A fitted model's guesses for possibly hypothetical materials

ML-r2SCAN meta-GGA run on Ag3In2(PO4)3 (space group P212121) finished: energy of formation = -1.84 eV per atom
ML-HSE06 hybrid DFT run on Sr4N2BrCl (space group P-4m2) finished: predicted band gap = 2.34 eV